hexagonal TiNbRu₆ in P6̄m2, hexagonal
functional: ML-r²SCAN
Drude plasma energy ħΩ_p: 4.9 eV

orthorhombic TaMnSi₂ in Pbam, orthorhombic
functional: ML-r²SCAN
Drude plasma energy ħΩ_p: 1.8 eV

orthorhombic Ge₄AsRhAu₂ in Pmm2, orthorhombic
functional: ML-r²SCAN
Drude plasma energy ħΩ_p: 4.4 eV

rhombohedral Sc₂Fe₃Si in R3̄m, rhombohedral
functional: ML-r²SCAN
Drude plasma energy ħΩ_p: 2.4 eV

hexagonal HoRhZn in P6₃22, hexagonal
functional: ML-r²SCAN
Drude plasma energy ħΩ_p: 3.5 eV

tetragonal IrMgFeSn in I4̄m2, tetragonal
functional: ML-r²SCAN
Drude plasma energy ħΩ_p: 2.9 eV

orthorhombic Co₂HfGa in Pmmn, orthorhombic
functional: ML-r²SCAN
Drude plasma energy ħΩ_p: 3.0 eV

orthorhombic HfTaC₂ in Pbcm, orthorhombic
functional: ML-r²SCAN
Drude plasma energy ħΩ_p: 4.8 eV

orthorhombic BaTi₅ in Immm, orthorhombic
functional: ML-r²SCAN
Drude plasma energy ħΩ_p: 2.1 eV

NbZnGa in P4/nmm
functional: ML-r²SCAN
Drude plasma energy ħΩ_p: 3.0 eV

orthorhombic Ti₆O₅In in Immm, orthorhombic
functional: ML-r²SCAN
Drude plasma energy ħΩ_p: 2.6 eV

tetragonal Co₅B₂As in I4/mcm, tetragonal
functional: ML-r²SCAN
Drude plasma energy ħΩ_p: 2.8 eV